Surrogate-model predictions

[ML-HSE06 with spin–orbit coupling] Si0.03125Ge0.96875–InP heterointerface grown on GaP(001) (remark: this method failed a lab check): valence band lineup (Si0.03125Ge0.96875 measured from InP) = 0.8 eV
[ML-HSE06 with spin–orbit coupling] AlP0.6875Sb0.3125–Zn0.75Cd0.25S heterointerface grown on GaAs(001) (remark: this method failed a lab check): valence band lineup (AlP0.6875Sb0.3125 measured from Zn0.75Cd0.25S) = 1.4 eV
[ML-HSE06 with spin–orbit coupling] Hg0.0625Zn0.75Cd0.1875Se–In0.4375Ga0.5625P heterointerface grown on Al0.75Ga0.25P(001) (remark: this method failed a lab check): valence band lineup (Hg0.0625Zn0.75Cd0.1875Se measured from In0.4375Ga0.5625P) = -0.2 eV
[ML-HSE06 with spin–orbit coupling] AlAs0.625P0.375/ZnSe on GaAs(001) (remark: this method failed a lab check): valence band lineup (AlAs0.625P0.375 measured from ZnSe) = 0.3 eV
[ML-HSE06 with spin–orbit coupling] AlAs0.6875P0.3125/GaAs0.5P0.5 on InP(001) (remark: this method failed a lab check): valence band lineup (AlAs0.6875P0.3125 measured from GaAs0.5P0.5) = -0.5 eV
[ML-HSE06 with spin–orbit coupling] Al0.3125Ga0.6875As–In0.0625Ga0.9375As0.0625Sb0.9375 heterointerface grown on InP(001) (remark: this method failed a lab check): valence band lineup (Al0.3125Ga0.6875As measured from In0.0625Ga0.9375As0.0625Sb0.9375) = -0.8 eV
[ML-HSE06 with spin–orbit coupling] In0.4375Al0.5625As/In0.125Al0.1875Ga0.6875As on MgS0.3125Se0.6875(001) (remark: this method failed a lab check): valence band lineup (In0.4375Al0.5625As measured from In0.125Al0.1875Ga0.6875As) = -0.3 eV
[ML-HSE06 with spin–orbit coupling] In0.8125Ga0.1875As/AlAs0.5Sb0.5 on InP(001) (remark: this method failed a lab check): valence band lineup (In0.8125Ga0.1875As measured from AlAs0.5Sb0.5) = 0.1 eV
[ML-HSE06 with spin–orbit coupling] ZnSe/In0.6875Al0.3125P on ZnSe(001) (remark: this method failed a lab check): valence band lineup (ZnSe measured from In0.6875Al0.3125P) = -0.4 eV
[ML-HSE06 with spin–orbit coupling] In0.4375Al0.5625As–Hg0.25Zn0.375Mg0.375S0.0625Se0.9375 heterointerface grown on InP(001) (remark: this method failed a lab check): valence band lineup (In0.4375Al0.5625As measured from Hg0.25Zn0.375Mg0.375S0.0625Se0.9375) = 0.7 eV
[ML-HSE06 with spin–orbit coupling] In0.1875Al0.0625Ga0.75As/Al0.8125Ga0.1875P on GaAs(001) (remark: this method failed a lab check): valence band lineup (In0.1875Al0.0625Ga0.75As measured from Al0.8125Ga0.1875P) = 0.8 eV
[ML-HSE06 with spin–orbit coupling] ZnS0.1875Se0.8125/AlAs on In0.25Ga0.75As(110) (remark: this method failed a lab check): valence band lineup (ZnS0.1875Se0.8125 measured from AlAs) = -0.6 eV
[ML-HSE06 with spin–orbit coupling] In0.25Ga0.75As0.625P0.375–In0.5Al0.375Ga0.125P heterointerface grown on Ge(110) (remark: this method failed a lab check): valence band lineup (In0.25Ga0.75As0.625P0.375 measured from In0.5Al0.375Ga0.125P) = 0.6 eV
[ML-HSE06 with spin–orbit coupling] Zn0.375Cd0.625S0.6875Te0.3125–ZnSe0.0625Te0.9375 heterointerface grown on InP(110) (remark: this method failed a lab check): valence band lineup (Zn0.375Cd0.625S0.6875Te0.3125 measured from ZnSe0.0625Te0.9375) = -0.7 eV
[ML-HSE06 with spin–orbit coupling] GaAs0.1875Sb0.8125/GaSb on InAs(110) (remark: this method failed a lab check): valence band lineup (GaAs0.1875Sb0.8125 measured from GaSb) = -0.1 eV
[ML-HSE06 with spin–orbit coupling] In0.5625Al0.4375As0.6875Sb0.3125/GaSb on AlAs0.375Sb0.625(110) (remark: this method failed a lab check): valence band lineup (In0.5625Al0.4375As0.6875Sb0.3125 measured from GaSb) = -0.6 eV